# A fitted model's guesses for materials that may not exist (not calculations)

ScFeLa5 (space group P4/mmm), (001) surface by an ML model of the study of adsorption in HSE06 (starting from r2SCAN's structures) => energy of adsorption of CO from the Heyd–Scuseria–Ernzerhof (HSE06) functional -2.97 eV
silver antimony sulfide (space group C2/c) by ML-r²SCAN => hole eff. mass 1.17 mₑ
LiTi2N3 (space group Cmcm) by ML-r²SCAN => total (electronic + ionic) dielectric constant 35.3
Zr0.62Ti0.31Ba0.07Ox glass by ML-r2SCAN with HSE06's shift (remark: a learned potential made the glass; this method failed a lab check) => predicted Tauc gap 4.43 eV
La5Si3 on AlGaN2(000-1) by ML-r2SCAN with HSE06 band edges (remark: this method failed a lab check) => Schottky barrier height for electrons 2.10 eV
ZrZn2 on AlSb(110) by ML-r²SCAN => interface energy per unit area 0.63 J/m²
Ge–Te–S glass (45 at.% Ge, 46 at.% Te and 9 at.% S) by ML-r2SCAN+rVV10 (remark: a learned potential made the glass) => density (d) 5.23 g/cm3
ordered Ti1.5Zr1.5Ce2O10(010) surface (space group Pmm2) by ML-r²SCAN => surface energy per unit area 1.00 J/m²
Os4Ba11O24 (space group I41/a) by ML-r²SCAN (remark: without LO-TO splitting) => top zone-centre optical mode 798 cm^-1
InPdTiLi (space group F-43m), temperature: 300 by ML-r²SCAN => isotope-pure κph at room temperature, averaged over directions (BTE, r2SCAN) 8.5 W m-1 K-1
Y2CaK7B15O30(10-14) surface (space group R32) by ML-r²SCAN => IP 4.97 eV
DyRhAl6 (space group P4/mmm), (102) surface by ML-r²SCAN => surface energy per unit area 1.38 J/m²
Tc2MgSrO8F2 (space group C2/c) by ML-r2SCAN+rVV10 => formation enthalpy -2.38 eV per atom
ZnV2Sb2O10H2 (space group P-1) by ML-r2SCAN+U => formation enthalpy -1.80 eV per atom
MoS4 (space group P2/m) by ML-r2SCAN+rVV10 => formation enthalpy -0.46 eV per atom
NiAg2SbTe8 (space group C2/m) by ML-r²SCAN => electron-phonon resistivity at 300 K 64 micro-ohm cm
BiSb3O9 (space group P21/m), substitutional Te on the Sb site (TeSb) by ML-DD-RSH-CAM (remark: further charges may be stable) => (+1/0) donor level above the valence band 3.74 eV
monolayer ZrNCl on Ru(10-11) by ML-r2SCAN+rVV10 with HSE06 band edges (remark: this method failed a lab check) => Schottky barrier height for electrons 0.08 eV
potassium dihydrogen vanadate (space group C2/m), substitutional Cl on the O site (Cl_{O}) by ML-HSE06 (remark: further charges may be stable) => acceptor ionization energy (0/−1) 4.29 eV
Si-Mg-Al-B-O-N glass (cation ratio Si:Mg:Al:B = 45:27:22:6, N/(N+O) = 0.76) by ML-r2SCAN with HSE06's shift (remark: a learned potential made the glass; this method failed a lab check) => predicted Tauc gap 4.46 eV
VTaBa2O6 (space group Fmmm), 300 K by ML-r2SCAN+U => κL (isotopically pure) 7.2 W m-1 K-1
LaGeP (space group R-3m) by ML-r²SCAN => plasma energy ħω_p 2.82 eV
ordered Mg0.125Zn0.5Hg0.375Te0.5Se0.5(100) surface (space group Pm) by ML-r2SCAN+rVV10 => IP 5.56 eV
Ba3CaGe2O8 (space group P-3m1), (11-23) surface by ML-r²SCAN => IP 4.67 eV